Estimated by a model fitted to DFT

Calculations on VFeSb(110) on a KZnF3(110) substrate with ML-estimated r²SCAN+rVV10 yield an interfacial work of separation of 1.33 J/m^2.
With ML-estimated r²SCAN+rVV10, we obtain for the Be(0001)/OsB2(110) (ruthenium diboride structure) interface (remark: this method has passed no lab check, and failed one on pairs that react) an interfacial work of separation of 3.9 J/m^2.
Calculations on FeCo(110) on a Ta(110) substrate with ML-estimated r²SCAN+rVV10 yield an interfacial work of separation of 5.23 J/m^2.
Calculations on AuSn(10-10) on a LiPd(0001) substrate with ML-estimated r²SCAN+rVV10 yield an interfacial work of separation of 2.02 J/m^2.
With ML-estimated r²SCAN+rVV10, we obtain for P63/mmc Ta2GaC(0001) on R-3m Ba2NF(0001) (remark: this method failed a lab check: work of separation) an interfacial work of separation of 1.29 J/m^2.
With ML-estimated r²SCAN+rVV10, we obtain for F-43m BeTe(100) on Fm-3m SrO(100) an interfacial work of separation of 1.17 J/m^2.
With ML-estimated r²SCAN+rVV10, we obtain for ZrW2(100) on a HfC(100) substrate an interfacial work of separation of 3.82 J/m^2.
Calculations on P63/mmc Zn(0001) on R-3c Al2O3(01-12) with ML-estimated r²SCAN+rVV10 (remark: this method failed a lab check: work of separation) yield an interfacial work of separation of 0.67 J/m^2.
With ML-estimated r²SCAN+rVV10, we obtain for Pm-3n Mo3Ge(100) on P63/mmc Mg(10-11) an interfacial work of separation of 2.54 J/m^2.
With ML-estimated r²SCAN+rVV10, we obtain for LaGa2(10-12) on a hexagonal C(0001) substrate an interfacial work of separation of 0.71 J/m^2.
Calculations on K2S(111) on a SrSb2O6(11-20) substrate with ML-estimated r²SCAN+rVV10 yield an interfacial work of separation of 0.91 J/m^2.
With ML-estimated r²SCAN+rVV10, we obtain for MgAl2Se4(0001) on a Mg2Ge(111) substrate an interfacial work of separation of 0.29 J/m^2.